Surrogate-model predictions

LaMg(100)/Hf₅Si₃(0001) by ML-r2SCAN+rVV10 -> work per unit area to separate the interface into two free surfaces 2.49 J/m^2
ThIr₅(112̄1)/Ta₂N(0001) by ML-r2SCAN+rVV10 -> work per unit area to separate the interface into two free surfaces 6.02 J/m^2
Ta₂Se(001)/Dy(101̄1) by ML-r2SCAN+rVV10 -> work per unit area to separate the interface into two free surfaces 1.62 J/m^2
Fm-3m Co2MnGe(111) on Cmcm YGe3(001) by ML-r2SCAN+rVV10 -> work per unit area to separate the interface into two free surfaces 3.62 J/m^2